Surrogate-model predictions

* LaCuOSe(100) covered by FeAl3Si2(001): estimated r²SCAN+rVV10 (remark: this method failed a lab check: work of separation) work of separation 1.79 J/m²
* Co(0001) on LiF(110) (rock salt structure): estimated r²SCAN+rVV10 (remark: this method failed a lab check: a work of adhesion's change between two substrates) work of separation 0.59 J/m²
* Cmcm BaPd(010) on Fddd TiSi2(010): estimated r²SCAN+rVV10 work of separation 1.66 J/m²
* FeAl3Si2(001) covered by cubic La(100): estimated r²SCAN+rVV10 work of separation 3 J/m²
* SrF2(111) covered by CaSb2O6(10-11): estimated r²SCAN+rVV10 work of separation 1 J/m²
* SrCN2(01-12) covered by PtSb(10-11): estimated r²SCAN+rVV10 (remark: this method failed a lab check: work of separation) work of separation 0.71 J/m²
* Mo2GaC(0001) covered by RuO2(101): estimated r²SCAN+rVV10 work of separation 4.48 J/m²
* KLaTe2(10-14) covered by LaZn5(11-21): estimated r²SCAN+rVV10 (remark: this method failed a lab check: work of separation) work of separation 1 J/m²
* RbI(110) covered by Ga(111): estimated r²SCAN+rVV10 (remark: this method failed a lab check: work of separation) work of separation 0.37 J/m²
* Bi2TeO5(100) covered by TiAl(001): estimated r²SCAN+rVV10 (remark: this method failed a lab check: work of separation) work of separation 3.93 J/m²
* I4/mmm TaNi2(001) on P-62m SrP(10-10): estimated r²SCAN+rVV10 (remark: this method failed a lab check: work of separation) work of separation 2.4 J/m²
* Zr3AlN(001) covered by CaTi2O4(010): estimated r²SCAN+rVV10 work of separation 3.05 J/m²
* AgInO2(01-12) covered by TiN(100): estimated r²SCAN+rVV10 (remark: this method failed a lab check: work of separation) work of separation 1.47 J/m²
* Os(10-11) covered by LaPb3(100): estimated r²SCAN+rVV10 work of separation 3.21 J/m²
* Ba3Nb2O8(0001) covered by Cu(111): estimated r²SCAN+rVV10 (remark: this method failed a lab check: work of separation) work of separation 0.38 J/m²
* CaCl2(100) covered by GaSb(110): estimated r²SCAN+rVV10 work of separation 0.21 J/m²
* P6/mmm TaB2(10-12) on Pa-3 PtAs2(110): estimated r²SCAN+rVV10 (remark: this method failed a lab check: work of separation) work of separation 2.71 J/m²
* Ag2BaS2(0001) covered by ZrNi3(0001): estimated r²SCAN+rVV10 (remark: this method failed a lab check: work of separation) work of separation 1.91 J/m²
* Na2HgO2(001) covered by NiSi(001): estimated r²SCAN+rVV10 (remark: this method failed a lab check: work of separation) work of separation 2.22 J/m²
* Pm-3m VTc(110) on Cmcm YGe3(021): estimated r²SCAN+rVV10 work of separation 3.27 J/m²
* Th2N2Te(103) covered by Ga2Te5(121): estimated r²SCAN+rVV10 work of separation 0.83 J/m²
* Na(100) covered by Nb(110): estimated r²SCAN+rVV10 work of separation 1.03 J/m²
* MoSe2(0001) covered by LaPd3(111): estimated r²SCAN+rVV10 (remark: this method failed a lab check: work of separation) work of separation 1.05 J/m²
* Sr2NBr(0001) covered by NbP(101): estimated r²SCAN+rVV10 (remark: this method failed a lab check: work of separation) work of separation 0.32 J/m²